Output of a DFT surrogate for possibly hypothetical materials (not first-principles results):

Calculations on BaTiCu2Ge2 in P-3m1 with ML-r2SCAN meta-GGA yield a bulk over shear modulus of 1.7.
With ML-r2SCAN meta-GGA, we obtain for Nb4CdGeC2 in No. 187 a reflectance (dip in reflectance) of 45 %.